# Properties predicted by machine learning

Formula; Symmetry; Functional; Remark; Result
Ba2 Ir1 Pd1 Pt1; #71; ML-r²SCAN; -; bulk modulus 73 GPa
Ca3SbO4(BO3); Pna21; ML-r²SCAN; -; estimated band gap 3.96 eV
Be1 Hg1 O2(001) slab; #4; ML-r²SCAN; -; surface energy 0.54 J/m2
non-crystalline Al6Ge23Se40S31; -; ML-r2SCAN+D3; a learned potential made the glass; formation energy -0.27 eV/atom